At the ML-r2SCAN level, YGaSb2 (P4/nmm, no. 129) shows a phonon-limited resistivity at 300 K of 32.8 μΩ cm.